{"compound": "Ga2NP(112) slab", "space_group": "P-4m2, No. 115", "method": "an ML model of the study of adsorption in HSE06+D4 (starting from r2SCAN's structures)", "adsorption energy of H by HSE06+D4 [eV]": -0.56}
{"compound": "DyLa2Rh3", "space_group": "P-3m1, No. 164", "method": "ML-DFT-r2SCAN", "resistivity at 300 K [μΩ cm]": 18.2}
{"compound": "Hf5Co2Ge6Te10", "space_group": "P2/c", "system": "(011) surface", "method": "ML-DFT-r2SCAN", "adsorption energy of O by r2SCAN [eV]": -0.89}
{"compound": "Ba3ScSb3(11-20) slab", "space_group": "R3c, No. 161", "system": "from the bulk band edges", "method": "ML-DFT-HSE06", "ionization potential [eV]": 3.26}